Neural-network predictions for materials that may not exist (not simulated directly):

compound, space group, system, theory, remark, result
hexagonal PtSn (10-11) on apatite Ca₅P₃O₁₂F (0001), -, -, ML-r2SCAN+rVV10 with HSE06 band edges, this method failed a lab check, n-SBH 3.94 eV
Rh (001) on top of Y₂SiO₅ (−111), -, -, ML-r2SCAN+rVV10 with HSE06 band edges, -, n-SBH 3.35 eV
Na₂Ag₂CuF₆, "C2/m, no. 12", -, ML-r2SCAN meta-GGA, -, E_f -1.97 eV per atom
Sr2Ge5N8, Cc, -, ML-r2SCAN meta-GGA, -, mh* 3.17 mₑ
Na₃TbScSeCl₇, "P-1, no. 2", -, ML-r2SCAN+rVV10, without LO-TO splitting, maximum zone-center phonon frequency (no LO-TO splitting) 316 cm^-1
Si₃Cr₂Ir₃, "Immm, no. 71", -, ML-r2SCAN meta-GGA, -, E_f -0.49 eV per atom
Ag₂CdSiS₄, "C2/c, no. 15", temperature: 300 K, ML-r2SCAN+rVV10, -, lattice thermal conductivity without isotope scattering 0.44 W/m·K
rutile RuO₂ (110) on top of orthorhombic CrSBr (001), -, -, ML-r2SCAN+rVV10, this method failed a lab check, interfacial work of separation 0.28 J/m²
NbZrCo₂, "Fm-3m, no. 225", -, ML-r2SCAN meta-GGA, -, Drude plasma frequency 4.11 eV
amorphous Y27Sr27Mg23Si23 oxide, -, -, ML-r2SCAN meta-GGA, a learned potential made the glass, formation energy per atom (ΔEf) -3.27 eV per atom
tetragonal BiOCl (001) on top of fcc Rh (100), -, -, ML-r2SCAN+rVV10, this method failed a lab check, interfacial work of separation 1.02 J/m²
LaVC2, P63/mmc, -, ML-r2SCAN meta-GGA, -, bulk modulus B 160 GPa
amorphous (La₂O₃)₀.₃₆₁(HfO₂)₀.₅₄₄(SiO₂)₀.₀₉₅, -, -, ML-r2SCAN+rVV10, a learned potential made the glass, mass density ρm 7.20 g/cm^3
LiAlZn₂ (110), "Fm-3m, no. 225", -, ML-r2SCAN meta-GGA, -, work function φ 3.99 eV
Sr3Ca3InSb7Ru6, P4/mmm, -, ML-r2SCAN meta-GGA, -, bulk modulus B 70 GPa
ZnFeGe₂O₆, "C2/c, no. 15", -, ML-r2SCAN+U and HSE06, -, εs 8.9